Surrogate-model predictions

wurtzite ZnO (space group P63mc), interstitial Cu next to interstitial Zn | estimated DFT-HSE06 (remark: shallow levels aren't counted) | transition level (+4/+3) below Ec 2.34 eV
theta-aluminum(III) oxide, defect pair of an O vacancy and interstitial Li (V_O–Li_i) | ML-predicted DFT-HSE06 | binding energy of the complex (energy released on pairing) for Fermi energy at mid-gap 0.52 eV
bixbyite diindium trioxide (space group Ia-3, #206), defect pair of Ti at the In position and interstitial Be (Ti_In–Be_i) | ML-estimated DFT-HSE06 | binding energy of the complex (energy released on pairing) for neutral defects -0.51 eV
aluminium nitride (space group P63mc, #186), Y interstitial migration, wurtzite, q = +1 | surrogate DFT-r2SCAN | migration barrier 1.37 eV
4H-carborundum, defect pair of Ag at the Si position and interstitial O (Ag_Si–O_i) | ML-DFT-HSE06 (remark: shallow levels aren't counted) | double acceptor level (-1/-2) above Ev 2 eV
CdTe (space group F-43m), In migration by the interstitial mechanism, zinc-blende, charge +3 | surrogate DFT-r2SCAN | migration barrier 1.04 eV
cassiterite (tin(IV) oxide), defect pair of F at the O position and Mn at the Sn position (F_O–Mn_Sn) | ML-DFT-HSE06 | binding energy of the complex (energy released on pairing) for F_O⁺¹ + Mn_Sn⁻¹ -> (F_O-Mn_Sn)⁰ 0.78 eV
wurtzite GaN (space group P63mc), S on N's site next to W on Ga's site | surrogate DFT-HSE06 | binding energy of the complex (energy released on pairing) for S_N⁺¹ + W_Ga⁰ -> (S_N-W_Ga)⁺¹ 0.41 eV